# Values estimated by a neural network for materials that may not exist (not simulated directly)

ML-GGA-PBEsol predicts that Sr2PtTiO6 (I4/m, no. 87) has a shear modulus of 80 GPa.